Estimates, from a fitted model

For each compound: ML-estimated lattice constant c [Å]; ML-estimated volume per atom [Å^3]; ML-estimated modulus of compression [gigapascals]; ML-estimated rigidity [gigapascals]; ML-estimated thermal conductivity [W/(m K)]
hexagonal GaNbO [P63/mmc] = 10.95, 13.10, 174, 88, 10.7
tetragonal Fe3Sr4KO [I4/mcm] = 12.03, 34.9, 21.4, 9.1, 1.35
rhombohedral RbAsCo2 [R-3m] = 13.79, 21.6, 41.4, 20.7, 4.64
tetragonal CoSr3O5 [I4/mcm] = 10.52, 14.42, 92, 44.7, 2.34
tetragonal NiF0.5H1.5 [P42/mnm] = 4.299, 7.13, 99, 45.2, 31.9
tetragonal Ti0.779Nb0.272Al0.908Cr0.041 [P4/mmm] = 7.76, 16.43, 123, 71, 18.2
hexagonal ReCs2F9 [P-62m] = 6.85, 18.50, 13.2, 6.2, 0.72
trigonal W3TlCl4Br3 [P31c] = 11.54, 28.4, 15.3, 7.8, 0.79
hexagonal SnFeN2 [P63/mmc] = 11.21, 12.41, 157, 80, 16.5
hexagonal NiAlTb3S7 [P63] = 5.63, 20.2, 72, 36.0, 1.25
tetragonal EuSb2Pt2 [P4/nmm] = 10.77, 22.2, 97, 26.5, 12.9
hexagonal InSr3Na3P4 [P63mc] = 7.14, 26.2, 40.8, 24.6, 1.71
hexagonal InK6Se4Cl [P63mc] = 8.27, 32.5, 20.1, 9.8, 0.87
Nd2RhTl8 [P4/mmm] = 10.18, 25.3, 57, 23.5, 23.4
tetragonal Ba2Na0.6Cu0.4Hg0.94O4.08 [P4/mmm] = 11.63, 17.56, 70, 29.6, 1.08
tetragonal Au3CuLa [I-4m2] = 7.69, 19.62, 106, 27.3, 27.6
tetragonal Ta5Pr9O5 [P4/n] = 6.33, 21.8, 83, 35.1, 6.5
rhombohedral Nb0.96Ge0.04S2 [R3m] = 21.53, 19.53, 60, 33.0, 5.4
rhombohedral Ba3HfCs2Br12 [R-3m] = 15.40, 37.1, 15.3, 7.6, 0.390
tetragonal LuSi5Co [P4/mmm] = 9.35, 15.49, 125, 69, 20.0
rhombohedral Ti12Zr6B [R-3] = 6.10, 18.85, 107, 42.4, 6.1
hexagonal Mn6HfCl6 [P6/mmm] = 7.48, 20.8, 31.8, 19.0, 1.38
hexagonal Sr6.85Nd0.15Ag3 [P63mc] = 11.89, 39.9, 20.5, 8.0, 3.69
tetragonal Pt4PrB4 [I41/acd] = 9.10, 13.18, 212, 64, 15.7
trigonal Se2H2C [P-3m1] = 5.86, 17.23, 9.1, 5.3, 2.70
tetragonal IrRb3F7 [P42/mnm] = 6.38, 17.80, 27.7, 13.0, 1.25
rhombohedral GaRbF6 [R-3] = 9.56, 14.92, 20.3, 13.2, 1.89
In2CrI [P-3m1] = 11.24, 26.2, 36.9, 17.8, 1.57
rhombohedral LiCa0.2975Ba0.0525Al0.15Co0.5O2 [R-3m] = 12.89, 10.24, 98, 54, 3.01
rhombohedral tungsten(III) iodide (WI3) [R-3c] = 16.74, 34.4, 17.0, 10.1, 1.51
BaMg2As2O8 [I41/acd] = 21.57, 12.86, 71, 45.2, 2.56
tetragonal MgSrPF [P4/nmm] = 9.77, 19.78, 59, 37.4, 3.48